Machine-learning estimates, not calculations

film of B2 TmTl(111) on bcc Cs(100) | ML-estimated r²SCAN+rVV10 | work of separation per unit area: 0.84 J m⁻²
film of face-centered cubic Pd(100) on monoclinic Sr2Ru3O10(10-1) | ML-estimated r²SCAN+rVV10 | work of separation per unit area: 2.18 J m⁻²
film of face-centered cubic Pt(100) on orthorhombic Cu2GeTe3(121) | ML-estimated r²SCAN+rVV10 | work of separation per unit area: 2.98 J m⁻²
film of cubic PrH2(111) on monoclinic As2Te3(100) | ML-estimated r²SCAN+rVV10 (remark: this method failed a lab check: work of separation) | work of separation per unit area: 1.02 J m⁻²
film of face-centered cubic Th(100) on cubic TaC(100) | ML-estimated r²SCAN+rVV10 | work of separation per unit area: 2.68 J m⁻²
film of cubic TaIr3(100) on monoclinic Hf2Te(100) | ML-estimated r²SCAN+rVV10 | work of separation per unit area: 3.73 J m⁻²
film of monoclinic CoGe(110) on cubic YZn(110) | ML-estimated r²SCAN+rVV10 | work of separation per unit area: 3.12 J m⁻²
Fm-3m PtSn2(111) on Pnnm FeAs2(001) | ML-estimated r²SCAN+rVV10 (remark: this method failed a lab check: work of separation) | work of separation per unit area: 1.54 J m⁻²
film of cementite-type Cr3C(001) on tetragonal HfSiS(001) | ML-estimated r²SCAN+rVV10 | work of separation per unit area: 2.53 J m⁻²
I41/amd Mo2N(001) on P-4m2 CdZnTe2(112) [zincblende (110)] | ML-estimated r²SCAN+rVV10 (remark: this method failed a lab check: work of separation) | work of separation per unit area: 1.48 J m⁻²
F-43m SiC(110) on R-3m KErTe2(10-14) | ML-estimated r²SCAN+rVV10 | work of separation per unit area: 1.23 J m⁻²
film of rhombohedral LaAlO3(01-12) on orthorhombic Rh2O3(100) | ML-estimated r²SCAN+rVV10 | work of separation per unit area: 2.03 J m⁻²